These calculated values have been blurred a little, so none is exact

| compound | system | method | result |
|---|---|---|---|
| 4H-SiC | nearest-neighbour pair of the N_i defect and the N interstitial | approximate HSE06 | transition level above valence band (0/-2) 2.32 eV |
| monoclinic HfO2 | 1NN complex of a single Lu atom replacing Hf with a single W atom replacing Hf | approximate HSE06 | pair binding energy (Lu_Hf(-1) + W_Hf(-1) → Lu_Hf–W_Hf(-2)) -0.45 eV |